Estimates, from a fitted model

For each compound: ML-estimated lattice constant c [Å]; ML-estimated volume per atom [Å³]; ML-estimated Young's modulus [GPa]; ML-estimated shear modulus [GPa]; ML-estimated formation enthalpy [eV/atom]
KSr9MnP7O28 [R3c] is 12.90 13.87 99 40.0 -3.10
K₂NaGaF₆ [R-3m] is 13.57 14.03 64 26.2 -3.13
SiCdN [P4/nmm] is 11.08 14.59 153 60 -0.36
CuBi₀.₉Pb₀.₁TeO [P4/nmm] is 10.21 19.83 53 20.7 -0.63
PrAsRuS [P4/nmm] is 9.12 20.1 130 52 -1.34
CeIn2 [P6/mmm] is 5.30 27.7 82 32.8 -0.57
V₀.₉₈W₀.₀₂PO₅ [P4/n] is 4.317 11.69 102 44.8 -2.40
NiRh2Si2 [I4/mmm] is 6.65 12.71 228 84 -0.70